## Na3Ag3W2O6F6 [R-3], S on F's site
ML-HSE results
remark: further charges may be stable
acceptor level (0/-) above E<sub>v</sub>: 1.50 eV